Surrogate-model predictions

With ML-predicted r²SCAN+rVV10, we obtain for cubic K$_{2}$Se (110) grown on antifluorite Mg$_{2}$Si (110) a work of separation per unit area of 0.66 J m-2.
Calculations on Nb (110)/SiC (110) (zinc blende structure) with ML-predicted r²SCAN+rVV10 (remark: this method failed its lab check) yield an interface separation energy of 3.94 J m-2.